Output of a DFT surrogate for materials that may not exist

## interface of In0.75Ga0.25P0.75Sb0.25 with In0.1875Al0.8125As0.6875Sb0.3125, (001) orientation, at the in-plane lattice constant of In0.75Al0.25As
ML-HSE06 + spin-orbit coupling results
remark: this method failed a lab check
conduction band discontinuity ΔEc (positive if higher in In0.1875Al0.8125As0.6875Sb0.3125): 0.65 eV

## β-Al1.25In0.5Ga0.25O3/β-Al0.5Ga1.5O3 on β-Al0.25Ga1.75O3(010)
an ML model of a dielectric-dependent hybrid + spin-orbit coupling results
remark: this method failed a lab check
valence band discontinuity ΔEv (positive if higher in β-Al1.25In0.5Ga0.25O3): -0.20 eV

## Cs5Ta5H10Cl24F16 [P2]
ML-r2SCAN+rVV10 results
predicted electronic band gap: 3.70 eV

## LaY2Sb3 [Immm], (001) surface
ML-RPBE results
RPBE-calculated oxygen adsorption energy ΔE_O*: -0.19 eV

## Y2Sb3As3P2O20 [Pnna]
ML-r2SCAN+rVV10 results
shear elastic modulus: 39.4 GPa

## RhNbSe [C2]
ML-r2SCAN results
predicted electronic band gap: 0.00 eV

## Ca3HfSn2N6 [C2/m], C_N center, under the most favorable growth conditions for the defect
ML-r2SCAN with HSE06 band edges results
remark: further charges may be stable
ΔHf (EF = E_VBM + Eg/2): 3.23 eV

## C16H8Sn2F6Fe2O4 [C2/c]
ML-r2SCAN+rVV10 results
CBM effective mass: 11.1 m_e

## K2MoO2Se2 [P1]
ML-r2SCAN+rVV10 results
CBM effective mass: 1.68 m_e

## Tm2ZnS4 [Pnma]
ML-r2SCAN results
static k value: 12.8

## Cu(111) bonded to Al-terminated Ti2AlN(0001)
ML-r2SCAN+rVV10 results
remark: this method failed a lab check
ideal work of separation: 3.36 J/m²

## Cu3FO [Pm-3m], (211)-oriented surface
ML-r2SCAN results
workfunction: 5.13 eV

## Sr2La2Se5 [P-3m1], V_La (q = 0) center, under lanthanum-rich conditions
ML-r2SCAN results
formation energy E_f: 8.68 eV

## amorphous WO3-TiO2-La2O3 (molar ratio 68.9:21.9:9.3)
ML-r2SCAN with HSE06's shift results
remark: a learned potential made the glass; this method failed a lab check
predicted Tauc bandgap Eg: 4.17 eV

## amorphous HfO2-Ta2O5-Y2O3 (molar ratio 64.9:20.3:14.9)
ML-r2SCAN results
remark: a learned potential made the glass
zero-frequency dielectric constant: 19.4

## LaMn3Ti4O12 [Amm2]
ML-HSE06 results
predicted electronic band gap: 1.82 eV

## CsS(101) with a NdOBr(001) overlayer, coincidence cell 4
ML-r2SCAN+rVV10 with HSE06 band edges results
remark: 4f levels left out
valence band discontinuity ΔEv (positive if higher in NdOBr): -3.75 eV

## Sb [R-3m], dilute Nb solute
ML-r2SCAN+rVV10 results
solution energy relative to the elemental solute: 1.64 eV

## Cu(NH)2·H2N [P31c]
ML-r2SCAN results
static k value: 5.49

## interface of In0.4375Al0.5625P0.625Sb0.375 with InAsSb (Sb content 50%), (001) orientation, at the in-plane lattice constant of GaAs
ML-HSE06 + spin-orbit coupling results
remark: this method failed a lab check
conduction band discontinuity ΔEc (positive if higher in InAs0.5Sb0.5): -0.58 eV

## Ba3FeVO7 [I4mm]
ML-r2SCAN+U results
predicted electronic band gap: 1.22 eV

## amorphous Fe58Cr21B17Co4
ML-r2SCAN results
remark: a learned potential made the glass
density (d): 7.20 g/cm³

## Mg3GeO5 [P6_3mc]
ML-r2SCAN results
Tr(κL)/3 of the isotopically pure material at 300 K (BTE, r2SCAN functional): 7.8 W/m-K

## Ga2AsSb(110)/YSb interface
ML-r2SCAN results
interface energy: 0.48 J/m²